Formula & Space group & System & Method & Remark & Result \\
\hline
monoclinic ordered Sr₀.₅Ca₀.₅ZrPtO₅(100) slab & C2/c, #15 & from the bulk band edges & ML-DFT (r2SCAN) & - & ionization potential 4.02 eV \\
monoclinic Zn₂Li₃SbO₆ & C2/m, #12 & Al replacing Zn (Al_Zn) & ML-r2SCAN with HSE06 band edges & further charges may be stable & transition level above valence band (+1/0) 4.26 eV \\
tetragonal Hf₂SiB & I4₁md, #109 & Si–B antisite pair, charge: 0 & ML-DFT (r2SCAN) & - & energy to exchange two nearby atoms 1.82 eV \\
SnS₂ monolayer on a ZrSiSe electrode & - & - & ML-r2SCAN+rVV10 with HSE06 band edges & this method failed a lab check & electron barrier 0.28 eV \\
orthorhombic ordered LiAl₃.₅In₀.₅As₃Se₂ & Pmma, #51 & - & ML-r2SCAN+rVV10 & - & predicted band gap 1.59 eV \\
monoclinic Ag₄ErLa₃Sr₄Te₁₂ & C2/m, #12 & - & ML-r2SCANh & - & electronic permittivity 7.28 \\
monoclinic C₁₂H₁₀Mn₂N₄O₁₀(111̄) slab & P2₁/c, #14 & - & ML-r2SCAN+rVV10 & - & surface energy 0.31 J/m2 \\
hexagonal Ca₃BO₃P & P6₃/mmc, #194 & P-site vacancy (V_P), in the growth that favours it most & ML-r2SCAN with HSE06 band edges & further charges may be stable & formation energy with Fermi level in mid gap 1.49 eV \\
amorphous 33.3B₂O₃-41.3SiO₂-25.3ZrO₂ (mol%) & - & - & ML-DFT (r2SCAN) & a learned potential made the glass & static dielectric constant 5.81 \\
tetragonal Cd₂SiTe₄ & I4̄, #82 & - & ML-DFT (r2SCAN) & - & static dielectric constant 11.4 \\
monoclinic MnAs₂Te₄(010) slab & C2/m, #12 & - & ML-DFT (r2SCAN) & - & surface energy 0.24 J/m2 \\
4H SiC(10-10) on Cmce BaSiN2(010), fit 2 & - & - & ML-r2SCAN+rVV10 with HSE06 band edges & - & valence offset (film less substrate) -1.09 eV \\
hexagonal AlSrSbO & P6₃mc, #186 & H at an interstitial site (Hᵢ), in the growth that favours it most & ML-r2SCAN+rVV10 with HSE06 band edges & further charges may be stable & formation energy with Fermi level in mid gap 1.25 eV \\
orthorhombic FeMg₂Li₂H₈ & Pbam, #55 & at 300 K & ML-DFT (r2SCAN) & - & isotopically pure lattice thermal conductivity 6.5 W/(m K) \\
Au(100) contact to trigonal GeO₂(101̄1) & - & - & ML-r2SCAN+rVV10 with HSE06 band edges & this method failed a lab check & electron barrier 2.05 eV \\
Y5B4C4Se2S3 & Cmce & (100) surface & ML-r2SCAN+rVV10 & - & work function 4.94 eV \\